formula; space group; system; method; ΔE_ads(COOH) at the HSE06-D4 level [eV]
Sr5CaY3Cu13; P4/mmm, No. 123; (1 1 3) facet; an ML model of the study of adsorption in HSE06+D4 (starting from r²SCAN's structures); -2.40